Provenance: each value below was estimated by a machine-learned model emulating the named method, and none was calculated or measured. Some random noise has been added.

Q: What is the ML-r²SCAN relaxed work of adhesion for Cr(110) on VSi-ended V<sub>3</sub>Si(001) with B at 0.92 monolayer coverage between them (remark: not checked against measurements)? A: 4.7 J/m².
Within ML-r²SCAN+rVV10, the work of separation (relaxed separated slabs minus the joined interface, per unit area, with the impurity on its preferred side) for the Li(110)/Mo<sub>2</sub>C(111) boundary decorated with F impurities at 1.3e15 cm⁻² (remark: this method has passed no lab check, and failed one on pairs that react) comes to about 2.0 J/m².
The stepwise interstitial binding energy for an extra Na atom between lattice sites trapped by the vacancy-centred Bi2V cluster in germanium (remark: all defects neutral), according to ML-HSE06, is about 1.1 eV.
The value we adopt for the ML-HSE06 binding energy (positive means attraction) for neutral defects of Cu on Ge's site next to Pd on Ge's site in zinc-blende SiGe (F-43m, an ordered alloy) is 0.5 eV.
The value we adopt for the ML-HSE06 binding energy for neutral pair from neutral constituents (positive = bound) of a tellurium-on-oxygen substitution adjacent to the zinc interstitial (Te_{O}–Zn_{i}) in ceria (CeO2) (Fm-3m) is -0.1 eV.
According to ML-HSE06, the association energy (positive = bound) for neutral defects for the carbon–phosphorus complex (C_i–P_In) in bixbyite indium oxide equals 0.9 eV.
The ML-r²SCAN+rVV10 number for the relaxed separation work of Ca(001) deposited over F at a coverage of 1.50 ML on ScB<sub>2</sub>(10-11) (remark: this method has passed no lab check, and failed one on pairs that react) is about 1.59 J/m².
For the energy of segregation (dopant at the optimal interface site minus dopant in the semiconductor) of a single P atom replacing Ge at the Ge(100) face beneath a layer of amorphous HfO<sub>2</sub> (remark: an idealized interface; a learned potential made the glass), ML-r²SCAN yields -1.4 eV.
Within ML-HSE06, the E_b (energy cost of separating the pair) for neutral defects for N_{i}-Cl_{O} in monoclinic zirconia (P21/c) comes to about 3.2 eV.
Evaluating the complex binding energy (positive = bound) for neutral pair from neutral constituents for the complex formed by an interstitial zirconium atom and an interstitial zinc atom in 4H-SiC with ML-HSE06 gives about 1.5 eV.
The ML-r²SCAN relaxed separation work (lower of the values for leaving the impurity on the film or on the substrate) for Cd(0001) on B-ended Mo<sub>2</sub>B(001) with F at 0.33 monolayer coverage between them (remark: not checked against measurements) is 0.98 J/m².
The predicted bulk-to-interface segregation energy for Al occupying one Si site at the interface of Si(100) with an overlayer of TaSn<sub>2</sub> (relaxed from COD 1527604) (remark: an idealized interface), using ML-r²SCAN, is -1.0 eV.
If ML-HSE06 is used for a vacant site bordered by one Ga and three As in substitutional positions in diamond cubic Si (Fd-3m) (remark: all defects neutral), the resulting total vacancy-dopant binding energy is 6.7 eV.
For the segregation energy (minimum dopant energy over interface sites minus its energy within the semiconductor) for the W/Si(110) interface with one Nb atom in an interstitial position (remark: an idealized interface), the ML-r²SCAN value is -1.8 eV.
